NbAg3Te2Pd3S6 (P-6m2) / ML-r²SCAN+rVV10 / R at λ = 550 nm: 40.5 %
ordered Zr2Ga0.5In0.5C (Cmce) / ML-r²SCAN / R at λ = 550 nm: 46.1 %
CaYCu2Al (Imm2) / ML-r²SCAN / R at λ = 550 nm: 63.3 %
NiGa4 (Im-3m) / ML-r²SCAN / R at λ = 550 nm: 63.6 %
ordered Sr0.25Ca0.75Ge2 (R3m) / ML-r²SCAN / R at λ = 550 nm: 54.4 %
K3Ge3Mo5Pd9 (P1) / ML-r²SCAN / R at λ = 550 nm: 51.4 %
Mo4SiB (P4/mcc) / ML-r²SCAN / R at λ = 550 nm: 57.0 %
AuZr3S6 (R-3) / ML-r²SCAN / R at λ = 550 nm: 31.8 %